Machine-learning estimates, not calculations

Q: What does ML-estimated HSE06 give for the Cu_i-F_i complex in 3C-SiC (space group F-43m)?
A: The reaction energy gain for Cu_i(+1) + F_i(-1) → Cu_i–F_i(0) is 0.92 eV.

Q: What does surrogate HSE06 give for Y on Hf's site next to a vacancy of Hf in monoclinic HfO2?
A: The complex binding energy with E_F at the conduction band's bottom is -0.62 eV.

Q: What does ML-predicted HSE06 give for B occupying one Ge site paired with a single Na interstitial at nearest-neighbour distance in diamond-cubic Ge (space group Fd-3m)?
A: The defect-pair binding energy for B_Ge(-1) + Na_i(+1) → B_Ge–Na_i(0) is 0.26 eV.

Task: estimate the ML-predicted HSE06 result for the C_Al-Na_Al pair in α-Al2O3.
Answer: neutral-state association energy 5.31 eV

Task: estimate the ML-HSE06 result for the Ga monovacancy and the Se-on-N substitution side by side in wurtzite GaN.
Answer: binding energy for E_F pinned at the valence band's top 1.57 eV

Q: What does ML-HSE06 give for interstitial F next to interstitial N in α-quartz SiO2?
A: The energy gain upon F_i(-1) + N_i(+1) → F_i–N_i(0) is 2.6 eV.

Q: What does surrogate HSE06 give for one Ti atom in place of a host Zr atom next to P on the Zr sublattice in monoclinic ZrO2 (space group P21/c)?
A: The fixed-charge binding energy (q = +3) is 0.26 eV.

Q: What does surrogate HSE06 give for the W_In substitutional defect immediately neighbouring one W atom in place of a host Ga atom in crystalline InGaZnO4, with Ga and Zn ordered in rows?
A: The equilibrium binding energy at mid-gap is -1.94 eV.

Q: What does surrogate HSE06 give for Mg substituting for Ga in the first coordination shell of the Cu interstitial in β-Ga2O3?
A: The neutral binding energy is 4.06 eV.